Machine-learning estimates, not calculations

Calculations on Rh(001) on Y2O3(110) (bixbyite structure) with ML-r²SCAN+rVV10 (remark: this method failed a lab check: a work of adhesion's change between two substrates) yield a reversible work per unit area to separate the interface into two free surfaces of 1.8 J/m^2.
With ML-r²SCAN+rVV10, we obtain for Mn2Au(001) on top of Ag2BaGeS4(100) (remark: this method failed a lab check: work of separation) a work per unit area to separate the interface into two free surfaces of 1.8 J/m^2.
With ML-r²SCAN+rVV10, we obtain for Al(001) on N-ended Ta2N(11−21) (ε-Fe2N structure) (remark: this method has passed no lab check, and failed one on pairs that react) a reversible work per unit area to separate the interface into two free surfaces of 2 J/m^2.
With ML-r²SCAN+rVV10, we obtain for Fm-3m Rb2SnCl6(100) on P4/mbm RbAlF4(111) a work per unit area to separate the interface into two free surfaces of 0.4 J/m^2.
With ML-r²SCAN+rVV10, we obtain for Pbcn Rh2S3(001) on Imma Zn2SnO4(010) [spinel (110)] a work per unit area to separate the interface into two free surfaces of 1.6 J/m^2.
Calculations on V(110)/N-terminated Ta2N(0001) with ML-r²SCAN+rVV10 (remark: this method has passed no lab check, and failed one on pairs that react) yield a reversible work per unit area to separate the interface into two free surfaces of 5.5 J/m^2.
With ML-r²SCAN+rVV10, we obtain for MgSiAs2(001) on top of ZnSe(100) a work per unit area to separate the interface into two free surfaces of 2.2 J/m^2.
Calculations on ferroelectric orthorhombic HfO2(100) on top of InBO3(10-14) with ML-r²SCAN+rVV10 yield a work per unit area to separate the interface into two free surfaces of 1.3 J/m^2.
Calculations on Pm-3n V3Sb(111) on P41212 Ti5Si4(100) with ML-r²SCAN+rVV10 yield a work per unit area to separate the interface into two free surfaces of 4.3 J/m^2.
With ML-r²SCAN+rVV10, we obtain for MoP(0001) on top of Ti(10-10) a work per unit area to separate the interface into two free surfaces of 5.2 J/m^2.
With ML-r²SCAN+rVV10, we obtain for Zr5Te6(10-10) on top of MoO3(100) (remark: this method failed a lab check: work of separation) a work per unit area to separate the interface into two free surfaces of 1.6 J/m^2.
Calculations on PtCoO2(11-20) on top of PdCoO2(0001) with ML-r²SCAN+rVV10 yield a work per unit area to separate the interface into two free surfaces of 3.3 J/m^2.
Calculations on V3B2(201) on top of Pd4Se(100) with ML-r²SCAN+rVV10 yield a work per unit area to separate the interface into two free surfaces of 4.4 J/m^2.
Calculations on V3Si(100) on top of TaSi2(10-11) with ML-r²SCAN+rVV10 yield a work per unit area to separate the interface into two free surfaces of 4.1 J/m^2.
With ML-r²SCAN+rVV10, we obtain for Pt(001)/YSi(111) (remark: this method has passed no lab check, and failed one on pairs that react) a reversible work per unit area to separate the interface into two free surfaces of 4.4 J/m^2.
With ML-r²SCAN+rVV10, we obtain for I4/mcm Zr2Si(001) on P6/mmm VB2(10-12) a work per unit area to separate the interface into two free surfaces of 4.4 J/m^2.
With ML-r²SCAN+rVV10, we obtain for 4H SiC(11-20) on top of InGaN2(010) [wurtzite (10-10)] a work per unit area to separate the interface into two free surfaces of 2.7 J/m^2.
With ML-r²SCAN+rVV10, we obtain for Ag3Sn(100) on top of ZnSe(110) (remark: this method failed a lab check: work of separation) a work per unit area to separate the interface into two free surfaces of 0.6 J/m^2.
Calculations on R-3m RbLuSe2(10-14) on P-3m1 Cs2PtC2(10-10) with ML-r²SCAN+rVV10 yield a work per unit area to separate the interface into two free surfaces of 0.2 J/m^2.
Calculations on SrNbO3(010) on top of Pd(110) with ML-r²SCAN+rVV10 yield a work per unit area to separate the interface into two free surfaces of 2.8 J/m^2.
With ML-r²SCAN+rVV10, we obtain for I4/mmm Na2HgO2(110) on P213 RuSi(110) a work per unit area to separate the interface into two free surfaces of 2.2 J/m^2.
Calculations on NbB(010) on top of IrO2(100) with ML-r²SCAN+rVV10 yield a work per unit area to separate the interface into two free surfaces of 5.5 J/m^2.
With ML-r²SCAN+rVV10, we obtain for P6/mmm BaAg5(10-10) on I4/mmm TaNi2(112) a work per unit area to separate the interface into two free surfaces of 2.6 J/m^2.
With ML-r²SCAN+rVV10, we obtain for SrZn2As2(10-11) on top of MgS(100) a work per unit area to separate the interface into two free surfaces of 0.4 J/m^2.
With ML-r²SCAN+rVV10, we obtain for monoclinic Al2O3(100) on top of tetragonal PbTiO3(100) a work per unit area to separate the interface into two free surfaces of 1.9 J/m^2.
With ML-r²SCAN+rVV10, we obtain for Be(0001)/NbSi2(0001) (remark: this method has passed no lab check, and failed one on pairs that react) a reversible work per unit area to separate the interface into two free surfaces of 3 J/m^2.
Calculations on CuMnAs(001) on top of Ba3V2O8(01-12) with ML-r²SCAN+rVV10 (remark: this method failed a lab check: work of separation) yield a work per unit area to separate the interface into two free surfaces of 0.8 J/m^2.
With ML-r²SCAN+rVV10, we obtain for TiRe(100) on top of LaSe(100) a work per unit area to separate the interface into two free surfaces of 2.5 J/m^2.
With ML-r²SCAN+rVV10, we obtain for MoP2(010) on top of Nb2Se(100) a work per unit area to separate the interface into two free surfaces of 1.5 J/m^2.
Calculations on P4/nmm AgLaOS(001) on Pnma BaCu2S2(100) with ML-r²SCAN+rVV10 yield a work per unit area to separate the interface into two free surfaces of 1.6 J/m^2.
With ML-r²SCAN+rVV10, we obtain for AgCuS(100) on top of AlP(111)A a work per unit area to separate the interface into two free surfaces of 1.2 J/m^2.
With ML-r²SCAN+rVV10, we obtain for MnGa(001) on top of SiSe2(010) (remark: this method failed a lab check: work of separation) a work per unit area to separate the interface into two free surfaces of 1.6 J/m^2.